Approximate values from a learned model

Crystal, Symmetry, System, Method, Remark, Result
V₂GaKO₇(213̄4) surface, No. 148, from the bulk band edges, ML-r²SCAN, -, ionization potential (IP) 8.14 eV
C₁₂H₉N₂O₅PV, No. 11, -, ML-r²SCAN+rVV10, -, effective mass (holes) 17.5 m₀
CrLiO₂(010) surface, No. 34, from the bulk band edges, ML-r²SCAN+U, -, ionization potential (IP) 5.10 eV
"monoclinic Bi₂In₄S₉ (001)/cubic ScPtSb (110) junction, fit 2", -, -, ML-r²SCAN+rVV10, this method failed a lab check, work of separation 1.24 J m⁻²
ZrY₃P₆NO₂₀, No. 146, -, ML-r²SCAN, -, B0 61 GPa
"non-crystalline SiO₂–Y₂O₃–BaO (73.3 mol% SiO₂, 16.3 mol% Y₂O₃, 10.5 mol% BaO)", -, -, ML-r²SCAN with HSE06's shift, a learned potential made the glass; this method failed a lab check, estimated Tauc band gap 6.48 eV
InAs0.1875P0.8125/InP on CdTe(001), -, -, ML-HSE06 + spin-orbit coupling, this method failed a lab check, conduction band step from InAs₀.₁₈₇₅P₀.₈₁₂₅ to InP 0.08 eV
InAs (100) with an Y₅Sn₃ overlayer, -, -, ML-r²SCAN with HSE06 band edges, this method failed a lab check, n-SBH -0.60 eV